Estimates from a network trained on simulations for materials that may not exist

## PdHf2Te4 [P-3m1], (01-17)-oriented surface
ML-RPBE results
DFT-RPBE adsorption energy E_ads of N: 0.3 eV

## HfC [I41/amd], (001)-oriented surface
an ML model of the study of adsorption in HSE06+D4 (starting from r2SCAN's structures) results
hydrogen adsorption energy E_ads at the HSE06-D4 level: -0.6 eV

## NbAc5 [R-3c]
ML-r2SCAN results
shear modulus: 15 GPa

## Na2Se2S7 [C2/c], (10-1) surface
ML-r2SCAN results
specific surface energy: 0.1 J/m2

## AgCu [Pm-3m]
ML-r2SCAN results
ħω_p: 9.3 eV

## Sr3CrO6 [R-3], (01-12)-oriented surface
ML-r2SCAN results
ionization potential: 4.0 eV

## Ba3Al3Pd2F19 [Cmcm]
ML-HSE06 results
predicted energy gap: 3.8 eV

## CuScZrS4 [P-421m], Zr and Cu on each other's sites, charge: 0
ML-r2SCAN results
close anti-site pair energy: 2.1 eV

## amorphous Y0.52Al0.26Si0.22O1.61
ML-HSE06 results
remark: a learned potential made the glass
predicted Eg (with band tails): 5.4 eV

## amorphous SiO2–HfO2 dielectric stack incorporating a layer of Gd–Ta–O with cation fractions of 50% Gd and 50% Ta
ML-r2SCAN results
remark: a learned potential made the glass; this method failed a lab check; the HfO2 is largely crystalline
threshold voltage shift: -0.21 V

## FeNi3Ge3As [Pm], (100)-oriented surface
ML-r2SCAN results
specific surface energy: 1.4 J/m2

## stack of two CdGe4H2O4(H2O)2 monolayers
ML-r2SCAN+rVV10 results
remark: this method failed a lab check
separation energy per unit area: 0.29 J/m2

## AcIr2Ta5 [Immm]
ML-r2SCAN+rVV10 results
formation energy from the elements: -0.4 eV per atom

## V4NiP4H2S14O6 [P21]
ML-r2SCAN+U results
average electron effective mass: 21 m₀

## Ba5SrTeSeS4 [P21/m], temperature: 300
ML-r2SCAN+rVV10 results
directionally averaged lattice thermal conductivity κl at 300 K for a monoisotopic composition (Peierls–Boltzmann equation, r2SCAN): 3.1 W/mK

## YTiN2 [Pnma], Ti_Y + Y_Ti antisite pair, charge: 0
ML-r2SCAN results
close anti-site pair energy: 2.5 eV